None of the values below was calculated or measured; each is a machine-learned estimate of what the named method would yield. Some random noise has been added.

If you need the binding energy (drop in energy from two distant neutral defects to one neutral pair) for HfO2 (Pca21) containing Re at a site normally held by Hf and substitutional Be on the Hf site as nearest neighbours, ML-estimated HSE06 gives 2.0 eV.
When Sb substituting for O next to one Sn atom in place of a host Mg atom in MgO is treated with ML-estimated HSE06, the binding energy (neutral pair relative to its separate neutral parts, positive if bound) is 5.28 eV.
The ML-estimated HSE06 result for the pairwise binding energy of a vacant Te site with a vacancy on the Mo sublattice as its nearest neighbour in monolayer MoTe2 (remark: all defects neutral) is 2.0 eV.
ML-estimated HSE06 | a complex of the Pd interstitial and the Sc_Si substitutional defect at nearest-neighbour separation in zircon, ZrSiO4 | binding energy (energy released when two neutral defects form a neutral pair) | 5.27 eV
According to ML-estimated HSE06, the defect-defect binding energy for the Hf adatom with a single Zr adatom as its nearest neighbour in monolayer WS2 (remark: all defects neutral) equals 1.53 eV.
Within ML-estimated HSE06, the defect binding energy (pair and separate parts all uncharged, positive means bound) for the P-on-O substitution paired with the Br-on-O substitution at nearest-neighbour distance in Hf0.5Zr0.5O2 in hafnia's polar orthorhombic form, with Hf and Zr in alternate (001) planes comes to about 3.7 eV.
With ML-estimated HSE06, the defect binding energy (pair and separate parts all uncharged, positive means bound) for zinc-blende BAs with Cl on the As sublattice sitting right next to a single As vacancy is about 1.6 eV.
Using ML-estimated HSE06, we find that the binding energy for the nearest-neighbour pair of substitutional Bi on the Si site and a single As atom replacing O in Si2N2O (Cmc21) (remark: all defects neutral) is 4.8 eV.
Estimated neutral-state binding energy for a defect pair in WS2 (P63/mmc) with a single Sc interstitial next to the Mn_i defect (ML-estimated HSE06): about 0.3 eV.
Property: binding energy (separated minus paired, all defects neutral); system: the nearest-neighbour configuration of the As vacancy and an interstitial Pd atom in In0.5Ga0.5As, with In and Ga in alternate (001) planes (the real alloy is mostly random); ML-estimated HSE06 value: 2.1 eV.
Here the pairwise binding energy for an extra Na atom between lattice sites as a nearest neighbour of one Li atom in place of a host Ce atom in CeO2 (remark: all defects neutral) is given by ML-estimated HSE06 as 3.84 eV.
This section concerns Cu2O (Pn-3m) with a single Zn atom replacing Cu sitting right next to the Re_Cu substitutional defect, whose binding energy (energy released when two neutral defects form a neutral pair) in ML-estimated HSE06 is 1.37 eV.
With the ML-estimated HSE06 functional, the pairwise binding energy for substitutional Zn on the Ga site and Br substituting for As in adjacent positions in the In0.5Ga0.5As, with In and Ga in alternate (001) planes (the real alloy is mostly random) lattice (remark: all defects neutral) works out to 1.8 eV.
For reference, the ML-estimated HSE06 pair binding strength (energy by which the neutral pair lies below its separate neutral constituents) for the Br_O substitutional defect directly beside a single Li atom replacing Mg in rock-salt MgO is 5.91 eV.
The binding energy (energy released when two neutral defects form a neutral pair) obtained with ML-estimated HSE06 for a vacant O site and Zr on the Zn sublattice in adjacent positions in the wurtzite ZnO lattice is 0.06 eV.
